{"formula": "SrLa2O4", "sg": "R-3, no. 148", "xc": "ML-DD-r2SCANH with spin-orbit coupling", "estimated band gap [eV]": 5.92}
{"formula": "CeCuF6", "sg": "Pmmn, no. 59", "xc": "ML-HSE", "estimated band gap [eV]": 3.57}